compound	space group	system	method	barrier height for migration [eV]
AgInSnS4	No. 91	In_i diffusion, ion charge: 2, path: the easiest	ML-r2SCAN+rVV10 on a learned potential's paths	0.61
RbY(SO4)2	No. 147	O vacancy diffusion, ion charge: 1, path: the easiest	ML-r2SCAN on a learned potential's paths	0.64
Ag2InAlO4	No. 57	O vacancy diffusion, ion charge: -2, path: the easiest	ML-HSE06 on a learned potential's paths	1.15
BaPAs	No. 11	Ba vacancy diffusion, path: the easiest	ML-r2SCAN+rVV10 on a learned potential's paths	0.93
BeS	P63mc	Be migration by the vacancy mechanism, charge: 2, path: the easiest	ML-HSE06 on a learned potential's paths	1.51
La3PaO7	Cmcm	La migration by the vacancy mechanism, charge: 3, path: the easiest	ML-r2SCAN on a learned potential's paths	2.01
SnTa3Te6	P63/mcm	Te migration by the vacancy mechanism, path: the easiest	ML-r2SCAN on a learned potential's paths	1.68
Bi2O3	No. 62	Bi vacancy diffusion, ion charge: 3, path: the easiest	ML-HSE06 on a learned potential's paths	1.37
CaYCuSe3	Cmcm	Y migration by the interstitial mechanism, charge: 2, path: the easiest	ML-r2SCAN on a learned potential's paths	1.33
beta-Lu2Si2O7	-	Lu vacancy diffusion, ion charge: 3, path: the easiest	ML-r2SCAN on a learned potential's paths	1.46
Ga2Se5	No. 12	Se vacancy diffusion, ion charge: 3, path: the easiest	ML-HSE06 on a learned potential's paths	0.79
Sc2C	Pbcn	C migration by the vacancy mechanism, path: the easiest	ML-r2SCAN on a learned potential's paths	2.52
Ti3AlC4	No. 221	C vacancy diffusion, path: the easiest	ML-r2SCAN on a learned potential's paths	1.68
YS	Fm-3m	S migration by the vacancy mechanism, path: the easiest	ML-r2SCAN on a learned potential's paths	2.14
MgSe	No. 186	Mg_i diffusion, ion charge: 2, path: the easiest	ML-r2SCAN+rVV10 on a learned potential's paths	0.73
CaMoS4	No. 13	Ca vacancy diffusion, ion charge: 2, path: the easiest	ML-r2SCAN+U on a learned potential's paths	0.96
BaRh2Sb2	I4/mmm	Ba migration by the vacancy mechanism, path: the easiest	ML-r2SCAN on a learned potential's paths	1.96
Sr2Ti7O16	No. 148	Sr vacancy diffusion, ion charge: 2, path: the easiest	ML-r2SCAN on a learned potential's paths	1.31
RaCu2O4	No. 156	O_i diffusion, ion charge: -2, path: the easiest	ML-r2SCAN+U on a learned potential's paths	1.18
Ta3Re2C3	No. 139	Re vacancy diffusion, path: the easiest	ML-r2SCAN on a learned potential's paths	3.63
Cu2InGaS4	No. 82	Cu vacancy diffusion, ion charge: 1, path: the easiest	ML-HSE06 on a learned potential's paths	1.09
Rb2Y2(SeO3)3F2	No. 8	Rb vacancy diffusion, ion charge: 1, path: the easiest	ML-HSE06 on a learned potential's paths	0.62
LiMg2AlS4	No. 82	Mg vacancy diffusion, ion charge: 2, path: the easiest	ML-r2SCAN+rVV10 on a learned potential's paths	0.78
LiTlS	No. 129	Tl vacancy diffusion, ion charge: 2, path: the easiest	ML-HSE06 on a learned potential's paths	0.40
Mg	P6/mmm	Mg migration by the vacancy mechanism, path: the easiest	ML-r2SCAN on a learned potential's paths	0.36
La3Mn2Sb5O21	No. 11	La vacancy diffusion, ion charge: 3, path: the easiest	ML-r2SCAN on a learned potential's paths	3.10
CaGa2O4	Fd-3m	O migration by the vacancy mechanism, charge: -2, path: the easiest	ML-HSE06 on a learned potential's paths	0.45
Cd4S3Se	No. 215	Cd_i diffusion, ion charge: 2, path: the easiest	ML-HSE06 on a learned potential's paths	0.59
GaAlSb2	I-42d	Al migration by the vacancy mechanism, charge: 3, path: the easiest	ML-r2SCAN+rVV10 on a learned potential's paths	1.76
Hf8Ta16Si7Ge3	P-1	Si migration by the vacancy mechanism, path: the easiest	ML-r2SCAN on a learned potential's paths	2.51
Ag	No. 194	Ag_i diffusion, path: the easiest	ML-r2SCAN on a learned potential's paths	0.05
Sr5Cu6GeP24	Cmm2	Sr migration by the interstitial mechanism, charge: 3, path: the easiest	ML-r2SCAN on a learned potential's paths	1.11